Surrogate-model predictions

zinc-blende BN, migration of the Ca_B–v_B pair, charge state -4
functional: estimated r²SCAN
migration barrier: 3.48 eV

diamond-cubic C, migration of the Zr_C–v_C pair, charge state -2
functional: ML-estimated r²SCAN
migration barrier: 8.94 eV

zinc-blende CdTe, migration of the Nb_Cd–v_Cd pair, charge state -2
functional: ML-predicted r²SCAN
migration barrier: 1.4 eV

garnet Y3Al5O12, diffusion of interstitial Br, charge state -1
functional: estimated r²SCAN
migration barrier: 1.05 eV

rhombohedral LiTaO3, diffusion of interstitial S, charge state +2
functional: ML-HSE
migration barrier: 1.35 eV

hexagonal La2O3, diffusion of interstitial vanadium, charge state +1
functional: estimated r²SCAN
migration barrier: 1.23 eV

fcc Ag, migration of the Pt_Ag–v_Ag pair
functional: estimated r²SCAN
migration barrier: 0.87 eV

rock-salt ZrN, migration of the B_Zr–v_Zr pair
functional: estimated r²SCAN
migration barrier: 3.11 eV

AlN (P63mc), Cr migration by the interstitial mechanism, wurtzite, charge +2
functional: ML-predicted r²SCAN
migration barrier: 2.39 eV

Ni (Fm-3m), Fe migration by the vacancy mechanism, fcc, on Ni's site, paired with a vacancy of Ni
functional: surrogate r²SCAN
migration barrier: 1.2 eV

GaAs (F-43m), W migration by the vacancy mechanism, zinc-blende, on Ga's site, paired with a vacancy of Ga, charge -2
functional: ML-estimated HSE
migration barrier: 2.34 eV

rutile GeO2, migration of the S_O–v_O pair, charge state 0
functional: estimated r²SCAN
migration barrier: 3.73 eV

monoclinic ZrO2, diffusion of interstitial Al, charge state +3
functional: estimated r²SCAN
migration barrier: 2.26 eV

bixbyite In2O3, diffusion of interstitial W, charge state +3
functional: ML-r²SCAN
migration barrier: 1.84 eV

fluorite-type CaF2, diffusion of interstitial I, charge state +1
functional: ML-r²SCAN
migration barrier: 1.13 eV

rutile TiO2, diffusion of interstitial Fe, charge state 0
functional: estimated r²SCAN
migration barrier: 0.69 eV